Estimates, from a fitted model

For each compound: ML-estimated static dielectric constant ε_s; ML-estimated shear modulus [GPa]; ML-estimated thermal conductivity [W/mK]; ML-estimated atomic volume [Å³]; ML-estimated band gap [eV]
aluminum indium tungsten oxide Al1.9In0.1WO6 = 18, 129, 8.3, 9.82, 3.9
magnesium neodymium niobium sulfide Mg2NdNbS6 = 21, 33.6, 1.13, 20.4, 1.4
thulium titanium tantalum oxide TmTiTaO6 = 26, 81, 2.26, 11.83, 3.6
potassium technetium sulfide KTcS4 = 8, 8.7, 1.96, 25.3, 1.7
potassium niobium iodide K3NbI8 = 8, 5.1, 0.465, 41.3, 1.5
Pd0.05Bi2S0.12Te2.88 = 130, 18.3, 0.97, 33.1, 0.22
TaLiSeO6 = 17, 56, 3.45, 11.65, 4.0
ScLiS3O8 = 8, 18.2, 2.31, 13.84, 5.2
lanthanum zinc manganese oxide La2ZnMnO6 = 24, 63, 2.56, 11.87, 2.0
cesium manganese hydride CsMnH3 = 9, 13.3, 2.53, 17.48, 2.8
strontium europium tantalum oxide Sr3EuTa3O12 = 29, 74, 1.98, 13.70, 3.5
platinum triiodide = 7.7, 9.6, 1.31, 33.6, 1.0
strontium neodymium lanthanum oxide Sr4NdLa3O10 (Cm) = 25, 49.7, 1.06, 17.03, 4.9
Ca0.4Sr0.6MnO3 = 38, 98, 2.35, 10.97, 1.5
strontium neodymium niobium oxide Sr3NdNb3O12 = 35, 61, 1.12, 13.69, 4.2
yttrium titanium niobium oxide YTiNbO6 (Pnma) = 30, 71, 2.27, 12.05, 3.5
Ti0.25Zr0.25Hf0.25Cu0.0075Sn0.2425O2 = 28, 75, 2.92, 11.43, 3.5
calcium lanthanum manganese oxide Ca0.54La0.46MnO3 = 25, 86, 8.3, 11.10, 1.3
strontium tantalum niobium oxide Sr5Ta3.7Nb0.3O15 = 35, 65, 1.59, 13.37, 4.3
magnesium beryllium oxide Mg0.94Be0.06O = 10, 126, 20.1, 9.20, 7.7
Nb0.57As0.5S2 = 16, 15.9, 2.10, 22.4, 1.5
Ba4YB3O10 (Cm) = 12, 33.9, 1.64, 15.21, 5.5
RbSbWO6 = 18, 56, 2.54, 15.06, 3.3
ZnO3Al = 11, 94, 9.8, 9.37, 5.7
PbPd3Ag2Se2O12 = 10, 21.7, 1.66, 13.98, 1.4
barium strontium titanium oxide Ba0.18Sr0.82TiO3 = 500, 99, 5.1, 12.09, 3.3
Ba2PNO3 = 15, 29.8, 1.69, 16.20, 4.5
bismuth gallium oxide BiGa3O6 = 17, 54, 2.99, 12.41, 3.1
chlorine(I) oxide = 4.1, 5.2, 2.39, 22.5, 2.8
yttrium zinc iron oxide Y3Zn2FeO8 = 15, 64, 4.60, 12.42, 2.6
aluminum indium nitride Al0.86In0.14N = 10, 112, 15.5, 11.05, 4.6
SrTiGe3O9 = 13, 45.8, 1.99, 13.48, 3.9